{"compound": "Ge5S4", "space_group": "I4/m", "system": "S migration by the vacancy mechanism, path: the easiest", "method": "ML-r²SCAN on a learned potential's paths", "migration energy barrier [eV]": 0.86}
{"compound": "a-Ba0.7Ge0.3O1.3 on Si", "method": "ML-r²SCAN with hybrid band edges", "remark": "a learned potential made the glass; this method failed a lab check", "conduction-edge offset (Ba0.7Ge0.3O1.3 minus Si) [eV]": 1.22}
{"compound": "Al7InS12", "space_group": "P-3c1", "system": "neutral S vacancy, S-rich", "method": "ML-r²SCAN", "E_f [eV]": 2.56}
{"compound": "GeSnLiO6", "space_group": "Pc", "method": "ML-r²SCAN, with HSE06's ε∞", "static ε_r": 12.8}
{"compound": "Fe2CuGe2 on top of ZnO(10-10)", "method": "ML-r²SCAN with HSE06 band edges", "remark": "this method failed a lab check", "electron barrier height [eV]": 0.04}
{"compound": "Ni with Os in solid solution (900 K)", "method": "ML-r²SCAN", "GB segregation free energy [eV]": -0.15}
{"compound": "C11H14ClCuO2", "space_group": "P-1", "method": "ML-r²SCAN+rVV10", "elastic shear modulus [GPa]": 5.6}
{"compound": "Ti2Cu3 on Si(001), with segregated Be", "method": "ML-r²SCAN with HSE06 band edges", "remark": "this method failed a lab check", "electron barrier height [eV]": 0.39}